formula & symmetry & case & functional & migration barrier [eV] \\
\hline
GaSc$_3$O$_6$ & Ia$\bar{3}$, cubic & migration of the oxygen vacancy, ion charge: -2, path: the easiest & ML-HSE06 on a learned potential's paths & 0.81 \\
Ca$_6$TeRu$_2$O$_{12}$ & Pm, monoclinic & migration of the oxygen vacancy, ion charge: -2, path: the easiest & ML-r2SCAN on a learned potential's paths & 1.05 \\
PtPdMg$_4$ & C2/m, monoclinic & migration of the platinum vacancy, path: the easiest & ML-r2SCAN on a learned potential's paths & 2.10 \\
Be$_{13}$Mg$_5$Y$_2$LaCa & Pnma, orthorhombic & magnesium hopping between interstitial positions, path: the easiest & ML-r2SCAN on a learned potential's paths & 0.26 \\
HfMnO$_3$ & R$\bar{3}$, rhombohedral & manganese hopping between interstitial positions, ion charge: 2, path: the easiest & ML-r2SCAN+U on a learned potential's paths & 1.68 \\
FeMg$_2$BiO$_6$ & R3, rhombohedral & migration of the oxygen vacancy, ion charge: -2, path: the easiest & ML-r2SCAN on a learned potential's paths & 1.20 \\
H-phase AlTi$_2$N & - & migration of the nitrogen vacancy, path: the easiest & ML-r2SCAN on a learned potential's paths & 3.65 \\
MoNiO$_4$ & P2/c, monoclinic & migration of the nickel vacancy, ion charge: 2, path: the easiest & ML-r2SCAN+U on a learned potential's paths & 1.88 \\
Ni3SiO5 & C2/m & O migration by the interstitial mechanism, path: the easiest & ML-HSE06 on a learned potential's paths & 0.80 \\
PrRbF$_{10}$B$_2$ & P2$_1$/m, monoclinic & migration of the rubidium vacancy, ion charge: 1, path: the easiest & ML-r2SCAN on a learned potential's paths & 1.14 \\
Ga$_3$Si & P$\bar{4}$m2, tetragonal & migration of the gallium vacancy, path: the easiest & ML-r2SCAN on a learned potential's paths & 0.38 \\
La$_3$Po$_4$ & C2/m, monoclinic & migration of the polonium vacancy, path: the easiest & ML-r2SCAN+rVV10 on a learned potential's paths & 1.25 \\
FeLiAsO$_4$ & C222$_1$, orthorhombic & migration of the oxygen vacancy, ion charge: -2, path: the easiest & ML-r2SCAN on a learned potential's paths & 0.67 \\
VLuO$_4$ & I4$_1$/amd, tetragonal & migration of the lutetium vacancy, ion charge: 3, path: the easiest & ML-HSE06 on a learned potential's paths & 2.35 \\
FeGa$_7$In$_7$AlAs$_{16}$ & P2$_1$/m, monoclinic & migration of the gallium vacancy, ion charge: 3, path: the easiest & ML-r2SCAN on a learned potential's paths & 1.87 \\
TiSrO$_3$ & P4mm, tetragonal & migration of the oxygen vacancy, ion charge: -2, path: the easiest & ML-r2SCAN on a learned potential's paths & 0.49 \\
GaLiS$_2$ & I$\bar{4}$2d, tetragonal & migration of the lithium vacancy, ion charge: 1, path: the easiest & ML-HSE06 on a learned potential's paths & 0.66 \\
Sc2O3 & R-3c & O migration by the vacancy mechanism, charge: -2, path: the easiest & ML-r2SCAN on a learned potential's paths & 1.05 \\
GeAs$_2$O$_5$ & Pbcn, orthorhombic & migration of the germanium vacancy, ion charge: 2, path: the easiest & ML-r2SCAN on a learned potential's paths & 1.62 \\
Bi$_3$F$_2$S$_3$ & I4/mmm, tetragonal & migration of the fluorine vacancy, ion charge: -2, path: the easiest & ML-r2SCAN+rVV10 on a learned potential's paths & 0.31 \\
Ti4NbFe6Rh2N7 & P-3m1 & N migration by the interstitial mechanism, path: the easiest & ML-r2SCAN on a learned potential's paths & 1.81 \\
TiS3 & P21/m & S migration by the vacancy mechanism, path: the easiest & ML-r2SCAN+rVV10 on a learned potential's paths & 1.00 \\
Sc4AuGeC2 & P-6m2 & Sc migration by the vacancy mechanism, path: the easiest & ML-r2SCAN on a learned potential's paths & 1.51 \\
MgAl$_2$O$_7$B$_2$ & R$\bar{3}$c, rhombohedral & magnesium hopping between interstitial positions, ion charge: 2, path: the easiest & ML-r2SCAN on a learned potential's paths & 1.17 \\